Surrogate-model predictions

With ML-DFT-HSE06, we obtain for the Be-N pair (Be_i–N_i) in m-HfO2 (remark: shallow levels aren't counted) a transition level ε(+5/+4) measured from the VBM of 0.73 eV. With estimated DFT-HSE06, we obtain for the Ge-F pair (Ge_C–F_i) in 4H-SiC (remark: shallow levels aren't counted) a transition level ε(0/−1) measured from the VBM of 1.07 eV. With ML-DFT-HSE06, we obtain for the Mg-Sb pair (MgZr–SbZr) in monoclinic hafnium zirconium oxide (HfZrO4) [#7] (alloy with ordered site occupancy) a complex binding energy (energy cost of separating the pair) for (Mg_Zr–Sb_Zr)⁺¹ from Mg_Zr⁰ + Sb_Zr⁺¹ of 0.38 eV. Calculations on the K-N pair (K_i–N_i) in cubic Y2O3 [#206] with surrogate DFT-HSE06 yield a complex binding energy (energy cost of separating the pair) for (K_i–N_i)⁺¹ from K_i⁺¹ + N_i⁰ of 0.21 eV. With ML-predicted DFT-HSE06, we obtain for the Ag-Mg pair (AgGa–MgIn) in monoclinic indium gallium zinc oxide (InGaZnO4) [#10] (alloy with ordered site occupancy) (remark: shallow levels aren't counted) a transition level ε(0/−1) measured down from the CBM of 2.13 eV. Calculations on the Al-vacancy pair (AlSi–VSi) in diamond cubic Si [#227] with surrogate DFT-HSE06 yield a complex binding energy (energy cost of separating the pair) for EF at the VBM of 1.73 eV. With surrogate DFT-r2SCAN, we obtain for As migration by the vacancy mechanism in GaP [F-43m] (zinc-blende, on P's site, paired with a vacancy of P, charge +1) a migration barrier of 2.96 eV. Calculations on migration of the Pd interstitial in zinc-blende CdTe (net charge 0) with surrogate DFT-r2SCAN yield a migration barrier of 0.47 eV. Calculations on the I-Sn pair (IO–SnSc) in bixbyite Sc2O3 with estimated DFT-HSE06 yield a complex binding energy (energy cost of separating the pair) for neutral defects of 2.18 eV. With estimated DFT-HSE06, we obtain for the complex formed by boron-site copper and nitrogen-site silicon in h-BN (remark: shallow levels aren't counted) a transition level ε(+3/+2) measured down from the CBM of 4.41 eV. With estimated DFT-HSE06, we obtain for the As-K pair (As_Ga–K_i) in beta-Ga2O3 a complex binding energy (energy cost of separating the pair) for (As_Ga–K_i)⁺³ from As_Ga⁺² + K_i⁺¹ of -0.69 eV. Calculations on Li on Zr's site next to interstitial K in monoclinic ZrO2 [P21/c] with estimated DFT-HSE06 (remark: shallow levels aren't counted) yield a transition level ε(0/−2) measured from the VBM of 1.52 eV. With ML-DFT-HSE06, we obtain for the Be-Ni pair (Be_i–Ni_i) in zinc-blende SiGe (alloy with ordered site occupancy) a complex binding energy (energy cost of separating the pair) for neutral defects of 0.41 eV. With ML-DFT-r2SCAN, we obtain for O-vacancy-assisted migration of O-site Te in hexagonal La2O3 (doubly negative) a migration barrier of 3.21 eV. Calculations on Zn-vacancy-assisted migration of Zn-site Zr in wurtzite ZnO (net charge 0) with surrogate DFT-r2SCAN yield a migration barrier of 1.43 eV. With ML-estimated DFT-HSE06, we obtain for the F-Li pair (F_O–Li_i) in quartz-type GeO2 a complex binding energy (energy cost of separating the pair) for (F_O–Li_i)⁺² from F_O⁺¹ + Li_i⁺¹ of -0.62 eV. Calculations on the Be-Na pair (Be_i–Na_i) in alpha-GaN with estimated DFT-HSE06 (remark: shallow levels aren't counted) yield a transition level ε(+3/+1) measured from the VBM of 2.89 eV. Calculations on the Na-W pair (NaIn–WIn) in bixbyite In2O3 with ML-DFT-HSE06 (remark: shallow levels aren't counted) yield a transition level ε(+2/+1) measured from the VBM of 0.23 eV. Calculations on the Fe-N pair (FeZn–NS) in sphalerite (ZnS) with ML-predicted DFT-HSE06 yield a complex binding energy (energy cost of separating the pair) for (Fe_Zn–N_S)⁻¹ from Fe_Zn⁰ + N_S⁻¹ of 0.25 eV. Calculations on P on Sn's site next to Si on Sn's site in α-SnO [P4/nmm] with ML-estimated DFT-HSE06 (remark: shallow levels aren't counted) yield a transition level ε(+1/−1) measured from the VBM of 0.55 eV. Calculations on the Ru-vacancy pair (RuGe–VGe) in diamond-cubic Ge [#227] with ML-estimated DFT-HSE06 yield a complex binding energy (energy cost of separating the pair) for (Ru_Ge–Vac_Ge)⁻² from Ru_Ge⁰ + Vac_Ge⁻² of 2.28 eV. Calculations on the Cl-Cu pair (Cl_i–Cu_i) in diamond (C) with ML-predicted DFT-HSE06 yield a complex binding energy (energy cost of separating the pair) for neutral defects of 2.4 eV. With ML-DFT-HSE06, we obtain for the H-Ni pair (H_i–Ni_i) in zinc-blende GaSb a complex binding energy (energy cost of separating the pair) for EF at the CBM of 0.38 eV. With ML-DFT-HSE06, we obtain for Al-vacancy-assisted migration of Al-site Ta in corundum Al2O3 (singly negative) a migration barrier of 2.82 eV. Calculations on the Zn-K pair (Zn_Si–K_i) in quartz (SiO2) [#154] with ML-estimated DFT-HSE06 yield a complex binding energy (energy cost of separating the pair) for EF at the VBM of 0.53 eV. Calculations on Ti migration by the interstitial mechanism in YOF [R-3m] (rhombohedral, charge +2) with ML-DFT-HSE06 yield a migration barrier of 1.8 eV. Calculations on the B-Se pair (BIn–SeP) in zinc-blende InP with ML-predicted DFT-HSE06 yield a complex binding energy (energy cost of separating the pair) for neutral defects of 0 eV. Calculations on the Ga-Hf pair (GaBe–HfBe) in wurtzite BeO [#186] with ML-estimated DFT-HSE06 yield a complex binding energy (energy cost of separating the pair) for (Ga_Be–Hf_Be)⁰ from Ga_Be⁻¹ + Hf_Be⁺¹ of 2.08 eV. Calculations on the As-Be pair (AsN–BeSi) in β-Si3N4 with surrogate DFT-HSE06 yield a complex binding energy (energy cost of separating the pair) for (As_N–Be_Si)⁺³ from As_N⁺² + Be_Si⁰ + h⁺ of 5.38 eV. Calculations on migration of the Al interstitial in tetragonal SrTiO3 (triply positive) with estimated DFT-HSE06 yield a migration barrier of 0.86 eV. With ML-DFT-HSE06, we obtain for the Ga-P pair (GaN–PSi) in sinoite (Si2N2O) a complex binding energy (energy cost of separating the pair) for (Ga_N–P_Si)⁻¹ from Ga_N⁻² + P_Si⁺¹ of 3.19 eV. Calculations on Sn on Zn's site next to a vacancy of Se in zinc-blende ZnSe [F-43m] with ML-DFT-HSE06 (remark: shallow levels aren't counted) yield a transition level ε(+2/0) measured from the VBM of 1.46 eV.